Neural-network predictions for known or invented materials (not first-principles results).

monoclinic YWN3 in P2_1/m, no. 11 | ML-HSE | ion-clamped dielectric constant 6.31
monoclinic NaMg2H3S2O10 in C2/m, no. 12 | ML-HSE | predicted bandgap 7.81 eV
amorphous Ta2O5-doped TeO2 (19 mol% Ta2O5) | ML-r²SCAN with HSE06's shift (remark: a learned potential made the glass; this method failed a lab check) | predicted Tauc gap 3.73 eV
ZnSe0.5Te0.5/Al0.4375Ga0.5625Sb on InP(001) | ML-HSE06 + SOC (remark: this method failed a lab check) | barrier height for holes going from ZnSe0.5Te0.5 to Al0.4375Ga0.5625Sb -1.12 eV
tetragonal ScVO4 (101) contacted by face-centered cubic Al (111) | ML-r²SCAN+rVV10 with HSE06 band edges (remark: this method failed a lab check) | Schottky barrier height for electrons 0.29 eV
(Ac,Be)O_x-inserted amorphous SiO2/HfO2 (inserted cations: 75% Ac, 25% Be) | ML-r²SCAN (remark: a learned potential made the glass; this method failed a lab check; the HfO2 is largely crystalline) | threshold voltage shift ΔV_th -0.493 V
Ba0.5Ca0.5ZrO3/PbSnO3 heterostructure on a (001) Ba0.5Pb0.5Hf0.5Ti0.5O3 substrate | an ML model of a dielectric-dependent hybrid + SOC (remark: this method failed a lab check) | barrier height for holes going from Ba0.5Ca0.5ZrO3 to PbSnO3 -0.91 eV
β-Al1.25In0.5Ga0.25O3/β-Ga2O3 heterostructure on a (001) β-AlGaO3 substrate | an ML model of a dielectric-dependent hybrid + SOC (remark: this method failed a lab check) | barrier height for holes going from β-Al1.25In0.5Ga0.25O3 to β-Ga2O3 -0.01 eV